Approximate values from a learned model for materials that may not exist (not first-principles results):

[ML-DFT-r2SCAN] Ag₂SbPt₂Au₄ (space group Pmma): ρ0λ along the best axis = 12.4 ×10⁻¹⁶ Ω m²
[ML-DFT-r2SCAN] Zr₂MoIn (space group P4/mmm): ρ0λ along the best axis = 13.4 ×10⁻¹⁶ Ω m²
[ML-DFT-r2SCAN] Ti₃InPt₇Rh₁₆Au (space group P1): ρ0λ along the best axis = 11.4 ×10⁻¹⁶ Ω m²
[ML-r²SCAN+rVV10] Rb₂ZnAg₁₂Sb₃P₄ (space group P4̄m2): ρ0λ along the best axis = 24.3 ×10⁻¹⁶ Ω m²